At the ML-HSE level, K2RbV3H6Se3O9 (P-1) shows an estimated band gap E_g of 2.34 eV.

According to ML-HSE, Zn3Co2Al4O12 (C2/m) has an estimated band gap E_g of 4.50 eV.

At the ML-HSE level, Sr2W2N5 (C2/m) shows an estimated band gap E_g of 0.04 eV.

At the ML-HSE level, Ca2AlO3Cl (P4/nmm) shows an estimated band gap E_g of 5.76 eV.

At the ML-HSE level, LuMoO4 (P-1) shows an estimated band gap E_g of 2.00 eV.

According to ML-GW (G0W0@r2SCAN), Li3Ti2NH3SF15 (P1) has an estimated band gap E_g of 6.79 eV.

At the ML-HSE level, Y9Nb2C3NO3F10 (P-6m2) shows an estimated band gap E_g of 0.17 eV.

At the ML-HSE level, C8H20Cl3RuPd (Immm) shows an estimated band gap E_g of 2.40 eV.